Calculated results with some random noise added

- 4H-SiC (space group P63mc), Ge on Si's site next to a vacancy of Si: approximate hybrid DFT (HSE06) (remark: Ge_Si–v_Si can rearrange into a lower defect; v_Si can rearrange into a lower defect) pairing energy (energy released on pairing) for Ge_Si× + V_Si′′ → (Ge_Si-V_Si)′′ 0.05 eV
- monoclinic HfO₂, Liᵢ-Sn_Hf pair: approximate hybrid DFT (HSE06) pairing energy (energy released on pairing) for Fermi level in the middle of the gap -0.17 eV
- α-Al₂O₃ (space group R3̄c), Zr_Al-C_Al pair: approximate hybrid DFT (HSE06) (remark: C_Al–Zr_Al(-4) has rearranged away from the named sites; the host may rearrange around C_Al–Zr_Al(-4); the host may rearrange around C_Al(-3)) pairing energy (energy released on pairing) for Fermi level at the conduction band minimum 4.26 eV
- wurtzite GaN (space group P63mc), Ge on Ga's site next to Mn on Ga's site: approximate hybrid DFT (HSE06) pairing energy (energy released on pairing) for Fermi level in the middle of the gap 0.12 eV